{"compound": "PaHSe2", "space_group": "R3m", "method": "ML-r2SCAN+rVV10 shifted to the HSE06 gap", "birefringence (λ = 589 nm)": 0.43}
{"compound": "H3 I1 Si1", "space_group": "P21/c", "method": "ML-r2SCAN+rVV10 shifted to the HSE06 gap", "birefringence (λ = 589 nm)": 0.100}
{"compound": "Ag1 F6 Sc1 Zn1", "space_group": "P-31c", "method": "ML-r2SCAN shifted to the HSE06 gap", "birefringence (λ = 589 nm)": 0.0217}
{"compound": "Tl3Ba2PaS6", "space_group": "C2/m", "method": "ML-r2SCAN+rVV10 shifted to the HSE06 gap", "birefringence (λ = 589 nm)": 0.095}
{"compound": "Bi4S3O3", "space_group": "C2/c", "method": "ML-r2SCAN+rVV10 shifted to the HSE06 gap", "birefringence (λ = 589 nm)": 0.55}
{"compound": "SrTlIn3F12", "space_group": "C2/c", "method": "ML-r2SCAN shifted to the HSE06 gap", "birefringence (λ = 589 nm)": 0.0160}
{"compound": "Bi4 Mn1 S7", "space_group": "P-3m1", "method": "ML-r2SCAN+rVV10 shifted to the HSE06 gap", "birefringence (λ = 589 nm)": 0.46}
{"compound": "CuLa2PtO6", "space_group": "P1", "method": "ML-r2SCAN shifted to the HSE06 gap", "birefringence (λ = 589 nm)": 0.229}
{"compound": "CaV3O(AsO4)3", "space_group": "P21/m", "method": "ML-r2SCAN+U shifted to the HSE06 gap", "birefringence (λ = 589 nm)": 0.166}
{"compound": "Ag1 O5 S2", "space_group": "P21/c", "method": "ML-r2SCAN shifted to the HSE06 gap", "birefringence (λ = 589 nm)": 0.34}
{"compound": "SrAgYS3", "space_group": "P21/m", "method": "ML-r2SCAN shifted to the HSE06 gap", "birefringence (λ = 589 nm)": 0.078}
{"compound": "Ba1 Be1 O4 Sr2", "space_group": "Amm2", "method": "ML-r2SCAN shifted to the HSE06 gap", "birefringence (λ = 589 nm)": 0.030}